Calculated results with some random noise added

[approximate DFT-HSE06] wurtzite GaN in P63mc, C on Ga's site next to a vacancy of N (remark: C_Ga–v_N can rearrange into a lower defect): binding energy (positive if they attract) (C_Ga(+1) + v_N(-1) → C_Ga–v_N(0)) = 1.71 eV
[approximate DFT-HSE06] α-quartz silicon dioxide in P3221, No. 154, C-F pair (C_{Si}–F_{i}) (remark: C_Si–F_i(+1) can rearrange into a lower defect; C_Si–F_i can rearrange into a lower defect; F_i(+1) can rearrange into a lower defect; F_i can rearrange into a lower defect): binding energy (positive if they attract) (Fermi level at the valence band's top) = 0.97 eV
[approximate DFT-r2SCAN] rutile germanium oxide, Zn_{i} migration, doubly positive: migration barrier (along [0 0 1]) = 0.05 eV
[approximate DFT-HSE06] monoclinic hafnium dioxide, La-Mg pair (La_{Hf}–Mg_{Hf}): binding energy (positive if they attract) (La_Hf(-1) + Mg_Hf(-2) → La_Hf–Mg_Hf(-3)) = -0.09 eV
[approximate DFT-HSE06] ordered Hf0.5Zr0.5O2 in Pc, No. 7, C-F pair (C_{O}–F_{O}), atomically ordered alloy (remark: the host may rearrange around C_O–F_O(+5); the host may rearrange around C_O(+4)): binding energy (positive if they attract) (Fermi level at mid-gap) = -0.64 eV
[approximate DFT-HSE06] monoclinic zirconium oxide in P21/c, No. 14, Si-O pair (Si_{Zr}–O_{i}): binding energy (positive if they attract) (Si_Zr(0) + O_i(-2) → Si_Zr–O_i(-2)) = 0.86 eV
[approximate DFT-HSE06] alpha-aluminium oxide, C-Ge pair (C_{O}–Ge_{Al}): binding energy (positive if they attract) (C_O(0) + Ge_Al(+1) → C_O–Ge_Al(+1)) = 1.03 eV
[approximate DFT-HSE06] beta-silicon nitride, Hf-Hf pair (Hf_{Si}–Hf_{Si}) (remark: some electrons of Hf_Si–Hf_Si(-3) may be the host's own): transition level above valence band (-2/-3) = 5.41 eV
[approximate DFT-HSE06] zinc-blende gallium(III) arsenide, As-Mg pair (As_{Ga}–Mg_{Ga}): binding energy (positive if they attract) (Fermi level at the valence band's top) = 0.58 eV
[approximate DFT-HSE06] zinc-blende Si0.5Ge0.5, C-H pair (C_{Si}–H_{i}), atomically ordered alloy (remark: C_Si–H_i(-1) can rearrange into a lower defect; C_Si–H_i can rearrange into a lower defect): transition level below conduction band (0/-1) = -0.05 eV
[approximate DFT-r2SCAN] fcc aluminum, diffusion of the Sn_{Al}-V_{Al} complex: migration barrier (in all three dimensions) = 1.2 eV
[approximate DFT-HSE06] zinc-blende cadmium telluride, Ag-vacancy pair (Ag_{Cd}–V_{Cd}) (remark: Ag_Cd–v_Cd can rearrange into a lower defect): binding energy (positive if they attract) (Fermi level at mid-gap) = -0.22 eV
[approximate DFT-r2SCAN] fcc elemental silver, diffusion of the W_{Ag}-V_{Ag} complex (remark: The lowest form has the vacancy as far from the guest as the definition allows, so they may repel, and be kept together only by the definition): migration barrier (in all three dimensions) = 1.15 eV
[approximate DFT-HSE06] diamond cubic silicon in Fd-3m, No. 227, Se-F pair (Se_{Si}–F_{i}): binding energy (positive if they attract) (Se_Si(0) + F_i(+1) → Se_Si–F_i(+1)) = 1.91 eV
[approximate DFT-HSE06] wurtzite ZnO in P63mc, S on O's site next to S on O's site: transition level below conduction band (+2/0) = 1.33 eV
[approximate DFT-HSE06] c-boron arsenide, Be-H pair (Be_{B}–H_{i}): binding energy (positive if they attract) (between neutral defects) = 1.66 eV
[approximate DFT-HSE06] 4H-silicon carbide in P63mc, No. 186, Ge-Sc pair (Ge_{Si}–Sc_{Si}): binding energy (positive if they attract) (Ge_Si(0) + Sc_Si(-1) → Ge_Si–Sc_Si(-1)) = 0 eV
[approximate DFT-HSE06] wurtzite beryllia in P63mc, No. 186, F-vacancy pair (F_{O}–V_{O}): binding energy (positive if they attract) (F_O(+1) + v_O(+2) → F_O–v_O(+3)) = -1.16 eV
[approximate DFT-HSE06] MgO in Fm-3m, Li on Mg's site next to N on O's site: binding energy (positive if they attract) (Fermi level at the conduction band's bottom) = -0.5 eV
[approximate DFT-HSE06] sinoite (disilicon dinitride oxide), F-O pair (F_{O}–O_{N}): transition level above valence band (0/-2) = 4.84 eV
[approximate DFT-HSE06] diamond-cubic germanium, B-Li pair (B_{Ge}–Li_{i}): binding energy (positive if they attract) (Fermi level at the valence band's top) = 0.36 eV
[approximate DFT-HSE06] bulk 2H-tungsten diselenide, Hf_{i} migration, doubly positive, unpaired electrons: 2 (remark: r2SCAN's barrier changed by -0.15 eV from the smaller supercell to the larger, so it may not be converged in the cell's size): migration barrier (within the (0 0 1) plane) = 1.03 eV
[approximate DFT-r2SCAN] fcc nickel, diffusion of the Ti_{Ni}-V_{Ni} complex: migration barrier (in all three dimensions) = 0.88 eV
[approximate DFT-HSE06] zinc-blende gallium antimonide in F-43m, No. 216, Zn-vacancy pair (Zn_{Ga}–V_{Ga}) (remark: the host may rearrange around Zn_Ga–v_Ga(0)): binding energy (positive if they attract) (Fermi level at the valence band's top) = 0.28 eV
[approximate DFT-r2SCAN] C54 titanium disilicide, He_{i} migration: migration barrier (in all three dimensions) = 0.4 eV
[approximate DFT-r2SCAN] ZnS in F-43m, Cu migration by the vacancy mechanism, zinc-blende, on Zn's site, paired with a vacancy of Zn, charge -3 (remark: The guest and the vacancy have formal charges of one sign, so they may repel, and be kept together only by the definition): migration barrier (in all three dimensions) = 0.9 eV
[approximate DFT-HSE06] rutile SnO2 in P42/mnm, vacancy of O next to a vacancy of O (remark: at or just beyond a band edge in HSE06): transition level above valence band (+2/+1) = 2.77 eV
[approximate DFT-HSE06] hexagonal La2O3 in P-3m1, Sr on La's site next to Sr on La's site (remark: the host may rearrange around Sr_La–Sr_La(0)): binding energy (positive if they attract) (Sr_La(0) + Sr_La(0) → Sr_La–Sr_La(0)) = 1.57 eV